ML-r²SCAN predicts that Li7NbN4 in P42/nmc has a K0 of 89 GPa. ML-HSE06 with spin–orbit coupling gives the Al0.8125In0.1875Sb–Al0.1875Ga0.8125As0.4375Sb0.5625 heterointerface, (001) orientation, at the in-plane lattice constant of GaAs (remark: this method failed a lab check) a CBO (Al0.1875Ga0.8125As0.4375Sb0.5625 relative to In0.1875Al0.8125Sb) of 0.37 eV. ML-HSE06 gives N on the Te site in GeSb2Te4 in R3m, #160 (remark: further charges may be stable) a (0/-1) acceptor level above the valence band of 0.01 eV. ML-r²SCAN predicts that CsPSe2 in P-1, #2 has a r2SCAN electronic dielectric constant of 4.43.